Task: estimate the ML-r2SCAN+rVV10 result for Rb3Sc2NpS6 (space group No. 12).
Answer: conduction-band effective mass 0.66 m_e

Task: estimate the ML-r2SCAN meta-GGA result for Ba2In8Sn3F22 (space group C2221).
Answer: conduction-band effective mass 0.89 m_e

Q: What does ML-r2SCAN+rVV10 give for Ra2SeBr2 (space group No. 164)?
A: The conduction-band effective mass is 0.46 m_e.

Q: What does ML-r2SCAN meta-GGA give for AlH4TcAs3S6 (space group No. 146)?
A: The conduction-band effective mass is 4.5 m_e.